Surrogate-model predictions

hexagonal manganese arsenide (10-10)/fergusonite gadolinium niobate (110)
functional: estimated r²SCAN+rVV10
remark: this method failed a lab check: work of separation
work of separation: 0.61 J/m²

tetragonal Zr2Ni (101)/hexagonal rhenium (0001)
functional: estimated r²SCAN+rVV10
work of separation: 4.31 J/m²

tetragonal pentamolybdenum trisilicide (110)/tetragonal copper dialuminide (110)
functional: estimated r²SCAN+rVV10
work of separation: 3.31 J/m²

P-6m2 WC(10-10) on Fm-3m CrN(100)
functional: estimated r²SCAN+rVV10
remark: this method failed a lab check: work of separation
work of separation: 2.52 J/m²

tetragonal calcium peroxide (001)/trigonal gallium phosphate (10-12)
functional: estimated r²SCAN+rVV10
work of separation: 0.58 J/m²

hexagonal Sc5Ge3 (0001)/rhombohedral RbTmO2 (0001)
functional: estimated r²SCAN+rVV10
remark: this method failed a lab check: work of separation
work of separation: 0.43 J/m²

lanthanum indate (100) (orthorhombic perovskite type)–palladium (001) interface
functional: estimated r²SCAN+rVV10
remark: this method failed a lab check: a work of adhesion's change between two substrates
work of separation: 1.73 J/m²

scheelite-type CaZnF4 (001)/rhombohedral strontium nitride bromide (0001)
functional: estimated r²SCAN+rVV10
work of separation: 0.24 J/m²

titanium dioxide (001) (anatase structure)–sodium (110) interface
functional: estimated r²SCAN+rVV10
remark: this method failed a lab check: a work of adhesion's change between two substrates
work of separation: 1.35 J/m²

orthorhombic barium magnesium fluoride (010)/tetragonal barium tritelluride (100)
functional: estimated r²SCAN+rVV10
work of separation: 0.22 J/m²

cobalt monosilicide (001) (FeSi type)–strontium (001) interface
functional: estimated r²SCAN+rVV10
remark: this method has passed no lab check, and failed one on pairs that react
work of separation: 2.08 J/m²

titanium disilicide (021) [Cmcm]/wurtzite-derived Zn2PN3 (100)
functional: estimated r²SCAN+rVV10
remark: this method failed a lab check: work of separation
work of separation: 1.4 J/m²

tantalum nitride (10-10) [P-6m2]/cubic LaCd (111)
functional: estimated r²SCAN+rVV10
work of separation: 2.06 J/m²

hexagonal magnesium (10-10)/C49 zirconium disilicide (001)
functional: estimated r²SCAN+rVV10
work of separation: 1.66 J/m²

bcc niobium (110)/cubic indium phosphide (110)
functional: estimated r²SCAN+rVV10
remark: this method failed a lab check: work of separation
work of separation: 2.79 J/m²

yttrium orthoaluminate (010) (orthorhombic perovskite type)–CuAu (101) interface
functional: estimated r²SCAN+rVV10
remark: this method failed a lab check: a work of adhesion's change between two substrates
work of separation: 1.64 J/m²

PbFCl-type lanthanum fluorosulfide (101)/monoclinic Ba2ZnO3 (001)
functional: estimated r²SCAN+rVV10
work of separation: 0.98 J/m²

tetragonal titanium hydride (112)/orthorhombic cobalt digermanide (201)
functional: estimated r²SCAN+rVV10
work of separation: 2.09 J/m²

monoclinic SrGa4O7 (100)/orthorhombic GaO2H (100)
functional: estimated r²SCAN+rVV10
work of separation: 1.35 J/m²

orthorhombic titanium digermanide (010)/hexagonal sodium phosphide (10-10)
functional: estimated r²SCAN+rVV10
remark: this method failed a lab check: work of separation
work of separation: 0.92 J/m²

tetragonal dicobalt boride (101)/hexagonal LaGa2 (10-12)
functional: estimated r²SCAN+rVV10
work of separation: 2.77 J/m²

bcc niobium (110)/foordite tin niobate (100)
functional: estimated r²SCAN+rVV10
remark: this method failed a lab check: work of separation
work of separation: 1.49 J/m²

hexagonal niobium diboride (0001)/hexagonal neodymium (0001)
functional: estimated r²SCAN+rVV10
work of separation: 3.57 J/m²

rhombohedral sodium bifluoride (11-20)/monoclinic hafnium triselenide (001)
functional: estimated r²SCAN+rVV10
work of separation: 0.22 J/m²